# ML estimates for materials that may not exist (not first-principles results)

[ML-r2SCAN+rVV10] non-crystalline Ge0.22Sb0.78 (remark: a learned potential made the glass): E_form = 0.15 eV atom⁻¹
[ML-r2SCAN+rVV10] non-crystalline B–C–N–H (17 at.% B, 59 at.% C, 7 at.% N and 17 at.% H, 2.426 g/cc) (remark: a learned potential made the glass): E_form = 0.23 eV atom⁻¹
[ML-r2SCAN+rVV10] non-crystalline Si0.4Ge0.38B0.22O1.89 (remark: a learned potential made the glass): E_form = -2.38 eV atom⁻¹
[ML-r2SCAN+rVV10] non-crystalline Si0.47Zn0.38Ge0.15O1.62 (remark: a learned potential made the glass): E_form = -2.34 eV atom⁻¹
[ML-r2SCAN+rVV10] amorphous Ga22Te67Se11 (remark: a learned potential made the glass): E_form = -0.15 eV atom⁻¹
[ML-r2SCAN+rVV10] non-crystalline Sn0.57Ga0.22In0.15Zn0.06O1.755 (remark: a learned potential made the glass): E_form = -1.79 eV atom⁻¹
[ML-r2SCAN+rVV10] non-crystalline Ca0.49B0.33Al0.18O1.255 (remark: a learned potential made the glass): E_form = -3.10 eV atom⁻¹
[ML-r2SCAN+rVV10] amorphous La67Si33 oxide (remark: a learned potential made the glass): E_form = -3.55 eV atom⁻¹